{"formula": "trigonal In₁₅Ga₄Sc", "sg": "P3m1", "xc": "ML-DFT-r2SCAN", "formation energy from the elements [eV per atom]": -0.01}
{"formula": "a-Ga–Ge–Te (63 at.% Ga, 24 at.% Ge and 13 at.% Te)", "xc": "an ML model of a learned potential", "density (d) [g/cm3]": 4.94}
{"formula": "tetragonal Ba₂Al₇Ge", "sg": "P4̄m2", "case": "(110) facet", "xc": "ML-DFT-r2SCAN", "E_vac − EF [eV]": 3.45}
{"formula": "orthorhombic (PBr₄)(BBr₄)", "sg": "Pbcm", "case": "neutral V_B defect, B-rich growth conditions", "xc": "ML-r²SCAN+rVV10", "formation energy E_f [eV]": 2.85}
{"formula": "trigonal Nd₂Rh₂Cd", "sg": "P31c", "xc": "ML-DFT-r2SCAN", "remark": "without LO-TO splitting", "highest-frequency Γ mode without LO–TO splitting [cm^-1]": 174}
{"formula": "a-Ti–Ge–Te–Se (3 at.% Ti, 8 at.% Ge, 51 at.% Te and 38 at.% Se)", "xc": "ML-r²SCAN with HSE06's shift", "remark": "a learned potential made the glass; this method failed a lab check", "estimated Tauc bandgap Eg [eV]": 0.80}
{"formula": "W3Sn on amorphous HfO2", "xc": "ML-DFT-r2SCAN", "remark": "a learned potential made the glass; this method failed a lab check", "effective gate work function φm,eff [eV]": 4.24}
{"formula": "Mg2Be2Te3Se", "sg": "C2", "xc": "ML-r²SCAN+rVV10", "remark": "without LO-TO splitting", "highest-frequency Γ mode without LO–TO splitting [cm^-1]": 453}
{"formula": "hexagonal BN(0001) with a ZrRh₃(111) overlayer", "xc": "ML-r²SCAN+rVV10 with HSE06 band edges", "remark": "this method failed a lab check", "n-SBH [eV]": 2.28}
{"formula": "monoclinic Ca₂CoSb₂", "sg": "C2/m", "xc": "ML-DFT-r2SCAN", "formation energy from the elements [eV per atom]": -0.74}
{"formula": "V(110) on Bi2O3(−101) (bismite structure)", "xc": "ML-r²SCAN+rVV10", "remark": "this method failed a lab check", "W_sep [J/m^2]": 3.73}
{"formula": "monoclinic Ti₈C₃N₂", "sg": "C2/m", "case": "(100) facet", "xc": "ML-BEEF-vdW, on RPBE's structures", "O adsorption energy (BEEF-vdW) [eV]": -3.55}